Rough figures, taken from calculations and perturbed at random.

For the (F_O–Zr_Ga) defect complex in β-gallium(III) oxide (C2/m) (remark: F_O–Zr_Ga(0) has rearranged away from the named sites; at or just beyond a band edge in HSE06), the transition level above valence band (+2/0) at the approximate DFT (r2SCAN) level of theory is about 3.33 eV.
System: the (Sb_Ge–H_i) defect complex in tetragonal germania (remark: at or just beyond a band edge in HSE06); functional: approximate hybrid DFT (HSE06); transition level above valence band (+2/0): about 4.1 eV.
If you need the unrelaxed work of separation for the Mo(111)–single-layer ZrS3 interface (remark: the sheet didn't stay whole), approximate r²SCAN+rVV10 gives 4.9 J/m².
The approximate r²SCAN+rVV10 result for the work of separation of P63/mmc Os(0001) on P21/m MoTe2(001) is 1.71 J/m².
Based on approximate hybrid DFT (HSE06), the binding energy (positive if they attract) (between neutral defects) for Y on Zr's site next to interstitial H in monoclinic ZrO2 (P21/c) is estimated at 5.37 eV.
